Calculated results with some random noise added

1. Si (elemental silicon), Au(Si)–P(Si) center: approximate HSE06 binding energy (positive if they attract) (Au_Si(0) + P_Si(+1) → Au_Si–P_Si(+1)) 0.51 eV
2. Sc2O3 (scandium(III) oxide) [Ia-3], diffusion of interstitial N, bixbyite, 3+ charge state: approximate r2SCAN migration barrier (in all three dimensions) 0.17 eV
3. Al2O3 [C2/m], Cr migration by the interstitial mechanism, θ-phase, charge 0, unpaired electrons: 4: approximate r2SCAN migration barrier (along [0 1 0]) 0.17 eV
4. bixbyite indium sesquioxide [Ia-3], C(O)–Sn(In) center: approximate HSE06 transition level above valence band (+2/0) 2.18 eV
5. zinc-blende InP [F-43m], Be on In's site next to C on P's site: approximate HSE06 transition level above valence band (-1/-2) 0.37 eV
6. Ga2O3 (gallia) [C2/m], diffusion of interstitial Ge, β-phase, 4+ charge state: approximate r2SCAN (remark: In r2SCAN a form with the displaced host atom further from the guest, or the host further rearranged, lies up to 0.1 eV below the lowest compact form) migration barrier (along [0 0 1]) 0.79 eV
7. C [Fd-3m], Sn on C's site next to Sn on C's site: approximate HSE06 (remark: Sn_C–Sn_C(-2) may not be converged) binding energy (positive if they attract) (Sn_C(0) + Sn_C(0) + 2 e⁻ → Sn_C–Sn_C(-2)) -3.35 eV
8. hexagonal La2O3 [P-3m1], Zr on La's site next to interstitial H: approximate HSE06 binding energy (positive if they attract) (Fermi level at mid-gap) 0.69 eV
9. GaN (gallium(III) nitride), O(N)–O(N) center: approximate HSE06 transition level above valence band (+2/0) 2.88 eV
10. HfO2 [P21/c], B migration by the interstitial mechanism, monoclinic, charge +3: approximate r2SCAN migration barrier (along [0 0 1]) 0.44 eV
11. AlN (aluminium nitride), Y(Al)–N(i) center: approximate HSE06 transition level above valence band (+1/0) 1.82 eV
12. GaAs (gallium(III) arsenide), Cu(Ga): approximate HSE06 transition level above valence band (0/-1) 0.33 eV
13. BN (boron nitride) [F-43m], diffusion of interstitial Ge, zinc-blende, 2+ charge state: approximate HSE06 migration barrier (in all three dimensions) 5.55 eV
14. 4H-SiC [P63mc], As on Si's site next to S on C's site: approximate HSE06 binding energy (positive if they attract) (between neutral defects) 0.48 eV
15. Si2N2O (disilicon dinitride oxide) [Cmc21], diffusion of interstitial Al, orthorhombic, 1+ charge state: approximate HSE06 migration barrier (along [0 0 1]) 0.69 eV
16. molybdenite (molybdenum(IV) sulfide) [P63/mmc], V(Mo)–H(i) center: approximate HSE06 transition level above valence band (-1/-2) 1.08 eV
17. ordered In0.5Ga0.5As [P-4m2], diffusion of interstitial F, ordered zinc-blende, 1- charge state: approximate r2SCAN (remark: The lowest form's or the saddle's largest moves, in the smaller cell and then in HSE06, add up to over 0.8 Å, so HSE06's value is less sure) migration barrier (within the (0 0 1) plane) 0.91 eV
18. zircon-type hafnium orthosilicate, F(O)–F(O) center: approximate HSE06 (remark: some electrons of F_O–F_O(-4) may be the host's own; the host may rearrange around F_O(-1)) binding energy (positive if they attract) (F_O(-1) + F_O(-1) + 2 e⁻ → F_O–F_O(-4)) -0.16 eV
19. InGaZnO4 [P2/m], Li on Zn's site next to W on In's site, an ordered alloy: approximate HSE06 binding energy (positive if they attract) (Li_Zn(-1) + W_In(+1) → Li_Zn–W_In(0)) 0.56 eV
20. quartz (silicon dioxide) [P3221], C(O)–Ge(Si) center: approximate HSE06 (remark: C_O–Ge_Si can rearrange into a lower defect) binding energy (positive if they attract) (Fermi level at mid-gap) 0.39 eV
21. TiO2 (titania) [P42/mnm], migration of the Si(Ti)–V(Ti) pair, rutile, 4- charge state: approximate r2SCAN migration barrier (in all three dimensions) 1.79 eV
22. baddeleyite (zirconium oxide), Mg(Zr)–Sr(Zr) center: approximate HSE06 binding energy (positive if they attract) (Fermi level at mid-gap) -0.46 eV
23. ordered Hf0.5Zr0.5O2 [Pc], Al(Hf)–N(O) center, chemically ordered alloy: approximate HSE06 (remark: Al_Hf–N_O(+4) has rearranged away from the named sites; the host may rearrange around N_O(+5); N_O(+5) may not be converged) binding energy (positive if they attract) (Al_Hf(-1) + N_O(+5) → Al_Hf–N_O(+4)) 2.89 eV
24. LiTaO3 (lithium metatantalate) [R3c], diffusion of interstitial Ti, rhombohedral, 4+ charge state: approximate r2SCAN migration barrier (in all three dimensions) 2.98 eV
25. Ge (germanium), Ga(Ge)–Ga(Ge) center: approximate HSE06 (remark: Ga_Ge–Ga_Ge(-1) may not be converged) binding energy (positive if they attract) (Ga_Ge(-1) + Ga_Ge(-1) + h⁺ → Ga_Ge–Ga_Ge(-1)) -0.67 eV
26. rhombohedral lanthanum aluminum oxide, Ca(La)–Mg(Al) center: approximate HSE06 binding energy (positive if they attract) (Ca_La(-1) + Mg_Al(-1) → Ca_La–Mg_Al(-2)) 0.03 eV
27. AlAs (aluminium arsenide), diffusion of interstitial La, 3+ charge state: approximate r2SCAN (remark: In r2SCAN a form with the displaced host atom further from the guest, or the host further rearranged, lies up to 0.2 eV below the lowest compact form) migration barrier (in all three dimensions) 0.89 eV
28. CaF2 (calcium difluoride) [Fm-3m], diffusion of interstitial Au, fluorite-type, 1- charge state: approximate r2SCAN (remark: In r2SCAN a form with the displaced host atom further from the guest, or the host further rearranged, lies up to 0.6 eV below the lowest compact form; The lowest form's or the saddle's largest moves, in the smaller cell and then in HSE06, add up to over 0.8 Å, so HSE06's value is less sure) migration barrier (within the (1 1 1) plane) 0.3 eV
29. SrTiO3 (strontium titanium oxide) [I4/mcm], diffusion of interstitial He, tetragonal, neutral charge state: approximate HSE06 migration barrier (in all three dimensions) 0.86 eV
30. TiN (titanium mononitride), migration of the Al(Ti)–V(Ti) pair: approximate r2SCAN (remark: The lowest form has the vacancy as far from the guest as the definition allows, so they may repel, and be kept together only by the definition) migration barrier (in all three dimensions) 3.8 eV
31. β-trisilicon tetranitride, Ti(Si)–H(i) center: approximate HSE06 binding energy (positive if they attract) (Ti_Si(0) + H_i(+1) → Ti_Si–H_i(+1)) 0.58 eV